Estimates for ideal, clean interfaces

the Pt(001)/ZnWO4(010) interface was studied in surrogate r²SCAN+rVV10 (remark: this method failed a lab check: a work of adhesion's change between two substrates), where its work of separation equals 0.85 J m⁻².
Within surrogate r²SCAN+rVV10, a film of monoclinic Pt3Si(11-1) on β-Ta2N(10-10) is found to have a work of separation of 4.12 J m⁻².
Within surrogate r²SCAN+rVV10, a film of cubic Mo3Si(100) on δ-Ni2Si(001) is found to have a work of separation of 4.68 J m⁻².
Within surrogate r²SCAN+rVV10, P42/mnm SnO2(100) on F-43m GaP(110) is found to have a work of separation of 1.31 J m⁻².